Estimated by a model fitted to DFT

α-Al2O3, interstitial C atom directly beside an extra Be atom between lattice sites by ML-estimated HSE06 (remark: shallow levels aren't counted) → distance of the +2/+1 level below the conduction band 4.29 eV
hexagonal La2O3, Ga on La's site next to Si on O's site by ML-estimated HSE06 (remark: shallow levels aren't counted) → ε(-1/-2) measured down from the conduction band edge 1.62 eV
BN [F-43m], Y on B's site next to interstitial vanadium (V, which isn't a vacancy) by estimated HSE06 hybrid DFT (remark: shallow levels aren't counted) → trap depth E<sub>c</sub> − E<sub>t</sub> (-1/0) 0.74 eV
rhombohedral LaAlO3, Ag_La-Si_Al pair by surrogate HSE06 (remark: shallow levels aren't counted) → ε(+2/+1) measured down from the conduction band edge 5.3 eV
InGaZnO4 [P2/m], Sc_Zn-F_i complex, an ordered alloy by ML-predicted HSE06 (remark: shallow levels aren't counted) → E_C − ε(+1/0) 2.46 eV
Hf0.5Zr0.5O2 in hafnia's polar orthorhombic form, with Hf and Zr in alternate (001) planes, Ag_Hf-Y_Zr complex by estimated HSE06 (remark: shallow levels aren't counted) → charge transition level (-3/-4) below the conduction band minimum 3.63 eV
zinc-blende InP [F-43m], nearest-neighbor pair of a F_i interstitial and a C interstitial by ML-HSE06 (remark: shallow levels aren't counted) → charge transition level (0/-1) below the conduction band minimum 0.3 eV
monoclinic HfO2, Mo on Hf's site next to W on Hf's site by estimated HSE06 (remark: shallow levels aren't counted) → depth of the -1/-2 level below the CBM 0.69 eV
monoclinic ZrO2, nearest-neighbour pair of an interstitial C atom and the Ge-on-Zr substitution by ML-estimated HSE06 (remark: shallow levels aren't counted) → depth of the -2/-4 level below the CBM 0.73 eV
SiGe, ordered as zinc blende (the real alloy is random), one C atom in place of a host Si atom immediately neighbouring one Zn atom in place of a host Si atom by ML-predicted HSE06 (remark: shallow levels aren't counted) → transition level below conduction band (-1/-2) 0.68 eV
In0.5Ga0.5As, with In and Ga in alternate (001) planes (the real alloy is mostly random), vacant gallium site beside tantalum at an indium site by ML-estimated HSE06 (remark: shallow levels aren't counted) → distance of the 0/-1 level below the conduction band 0.35 eV
MgO [Fm-3m], substitutional Be on the Mg site and a single Li atom replacing Mg side by side by estimated HSE06 (remark: shallow levels aren't counted) → E_C − ε(+1/0) 6.39 eV
ZrSiO4 [I41/amd], single Y atom replacing Si directly beside substitutional Li on the Si site by ML-HSE06 (remark: shallow levels aren't counted) → charge transition level (-1/-2) below the conduction band minimum 4.5 eV
β-Si3N4 [P63/m], carbon atom at an interstitial site paired with a lithium interstitial by surrogate HSE06 (remark: shallow levels aren't counted) → +2/+1 level below the conduction band minimum 4.6 eV
alpha-quartz silica [No. 154], pair made of interstitial vanadium and phosphorus on the oxygen site by ML-predicted HSE06 (remark: shallow levels aren't counted) → transition level below conduction band (-1/-2) 0.14 eV
4H-SiC, nearest-neighbor pair of S substituting for C and F on the C site by ML-estimated HSE06 (remark: shallow levels aren't counted) → CBM-referenced depth of ε(+3/+2) 1.29 eV